Machine-learning estimates, not calculations

Within ML-HSE, the complex formed by a Nb-for-Ga substitution and vanadium in an interstitial position in monoclinic Ga₂O₃ is found to have a pairing energy (energy released on pairing) for Nb_{Ga}× + vanadiumᵢ• -> (Nb_{Ga}–vanadiumᵢ)• of 0.48 eV.

Within ML-predicted HSE, the complex formed by the Ge vacancy and Fe in an interstitial position in rutile GeO₂ (space group P4₂/mnm) is found to have a pairing energy (energy released on pairing) for Fermi energy at mid-gap of 5.7 eV.

Within estimated HSE, the complex formed by a Cl-for-N substitution and Be in an interstitial position in GaN is found to have a pairing energy (energy released on pairing) for neutral pair from neutral constituents of 0.58 eV.

Within estimated HSE, Zr on Si's site next to interstitial C in beta-Si3N4 (space group P63/m) is found to have a pairing energy (energy released on pairing) for Zr_{Si}× + Cᵢ× -> (Zr_{Si}–Cᵢ)× of 0.82 eV.

The complex formed by a P-for-Zr substitution and Mn in an interstitial position in m-ZrO₂ was studied in ML-estimated HSE, where its pairing energy (energy released on pairing) for P_{Zr}′ + Mnᵢ′ -> (P_{Zr}–Mnᵢ)′′ equals 1.57 eV.

Within estimated HSE, the complex formed by an Ag-for-C substitution and a B-for-Si substitution in beta-SiC is found to have a pairing energy (energy released on pairing) for neutral pair from neutral constituents of 3.1 eV.

The complex formed by a Li-for-Al substitution and an O interstitial in corundum (Al₂O₃) was studied in estimated HSE, where its pairing energy (energy released on pairing) for neutral pair from neutral constituents equals 2.15 eV.

The complex formed by an Al-for-Zn substitution and a Ca-for-In substitution in ZnGaInO₄ (space group P2/m) (an ordered alloy) was studied in estimated HSE, where its pairing energy (energy released on pairing) for Fermi energy at the valence band edge equals -0.07 eV.

The complex formed by a C-for-O substitution and a Si-for-Zr substitution in ZrHfO₄ (space group Pc) (an ordered alloy) was studied in ML-predicted HSE, where its pairing energy (energy released on pairing) for C_{O}•••••• + Si_{Zr}× -> (C_{O}–Si_{Zr})•••••• equals 2.57 eV.

The complex formed by a Se-for-S substitution and a Te-for-S substitution in zinc-blende ZnS (space group F4̄3m) was studied in ML-predicted HSE, where its pairing energy (energy released on pairing) for Se_{S}× + Te_{S}× -> (Se_{S}–Te_{S})× equals 0.01 eV.

The complex formed by a K-for-Al substitution and H in an interstitial position in rhombohedral perovskite AlLaO₃ was studied in estimated HSE, where its pairing energy (energy released on pairing) for K_{Al}•• + Hᵢ• -> (K_{Al}–Hᵢ)••• equals 0.32 eV.

The complex formed by substitutional As and substitutional Li in Ge was studied in ML-estimated HSE, where its pairing energy (energy released on pairing) for neutral pair from neutral constituents equals 1.77 eV.

Within ML-HSE, the complex formed by a Sb-for-Si substitution and Cu in an interstitial position in sinoite (Si₂N₂O) is found to have a pairing energy (energy released on pairing) for neutral pair from neutral constituents of 3.31 eV.

The complex formed by a W-for-In substitution and an Y-for-In substitution in InP was studied in ML-predicted HSE, where its pairing energy (energy released on pairing) for W_{In}••• + Y_{In}× -> (W_{In}–Y_{In})••• equals -0.02 eV.

The complex formed by Be in an interstitial position and Na in an interstitial position in Si was studied in surrogate HSE, where its pairing energy (energy released on pairing) for Fermi energy at mid-gap equals 0.41 eV.

The complex formed by substitutional S and K in an interstitial position in C (space group Fd3̄m) was studied in estimated HSE, where its pairing energy (energy released on pairing) for S_{C}′ + Kᵢ• + e⁻ -> (S_{C}–Kᵢ)′ equals 2.9 eV.

Within ML-estimated HSE, P on O's site next to Ta on Hf's site in monoclinic HfO2 (space group P21/c) is found to have a pairing energy (energy released on pairing) for Fermi energy at the conduction band edge of 0.34 eV.

Mn on Ga's site next to Mn on Ga's site in zinc-blende GaAs (space group F-43m) was studied in ML-HSE, where its pairing energy (energy released on pairing) for Mn_{Ga}′ + Mn_{Ga}× -> (Mn_{Ga}–Mn_{Ga})′ equals 0.26 eV.

C on W's site next to Fe on W's site in 2H-WSe2 (space group P63/mmc) was studied in estimated HSE, where its pairing energy (energy released on pairing) for C_{W}′′ + Fe_{W}× -> (C_{W}–Fe_{W})′′ equals 0.05 eV.

The complex formed by a Mo-for-Sr substitution and a Sn-for-Sr substitution in antiferrodistortive TiSrO₃ was studied in ML-estimated HSE, where its pairing energy (energy released on pairing) for Mo_{Sr}•• + Sn_{Sr}•• -> (Mo_{Sr}–Sn_{Sr})•••• equals 0.11 eV.

Within surrogate HSE, I on As's site next to a vacancy of In in CuAu-I ordered InGaAs2 (space group P-4m2) (an ordered alloy) is found to have a pairing energy (energy released on pairing) for neutral pair from neutral constituents of 2.53 eV.

The complex formed by an As-for-Te substitution and a Mg-for-Cd substitution in CdTe was studied in ML-estimated HSE, where its pairing energy (energy released on pairing) for As_{Te}′ + Mg_{Cd}× -> (As_{Te}–Mg_{Cd})′ equals 0.16 eV.

Within ML-predicted HSE, Al on Si's site next to Cu on Si's site in alpha-quartz SiO2 (space group P3221) is found to have a pairing energy (energy released on pairing) for Al_{Si}× + Cu_{Si}× -> (Al_{Si}–Cu_{Si})× of 1.1 eV.

Within ML-estimated HSE, the complex formed by an Ag-for-B substitution and an In-for-B substitution in hexagonal BN is found to have a pairing energy (energy released on pairing) for Ag_{B}• + In_{B}• -> (Ag_{B}–In_{B})•• of 0.75 eV.